Approximate values: calculated results with some random noise added.

Entry for the 2D heterostructure HfS$_{2}$/TiNBr (remark: this method failed a lab check: barrier for holes): approximate r²SCAN+rVV10 with HSE06 band edges hole barrier from the lower sheet into the upper = about -0.1 eV.
Modelling the 2D heterostructure Mo$_{x}$W$_{1-x}$Te$_{2}$ (x = 0.5)/PtTeS (remark: unreliable, as it has next to no gap; this method failed a lab check: barrier for holes) with approximate r²SCAN+rVV10 with HSE06 band edges, one finds that the hole barrier from the lower sheet into the upper is -0.39 eV.
Estimated hole barrier from the lower sheet into the upper for the 2D heterostructure MoS$_{2}$/ZrS$_{2}$ (remark: this method failed a lab check: barrier for holes) (approximate r²SCAN+rVV10 with HSE06 band edges): about -0.72 eV.
The predicted hole barrier from the lower sheet into the upper for SnSe2 on HfNBr (remark: this method failed a lab check: barrier for holes), using approximate r²SCAN+rVV10 with HSE06 band edges, is about -0.44 eV.
Question: For the 2D heterostructure BiOCl/ZrNBr (remark: this method failed a lab check: barrier for holes), what is the hole barrier from the lower sheet into the upper in approximate r²SCAN+rVV10 with HSE06 band edges? Answer: 1.39 eV.
[approximate r²SCAN+rVV10 with HSE06 band edges] The hole barrier from the lower sheet into the upper for the 2D heterostructure BiOCl/antimonene (remark: this method failed a lab check: barrier for holes) is 2.96 eV.
Within approximate r²SCAN+rVV10 with HSE06 band edges, the hole barrier from the lower sheet into the upper for the 2D heterostructure WSeS/MoTeS (remark: this method failed a lab check: barrier for holes) comes to about -0.35 eV.
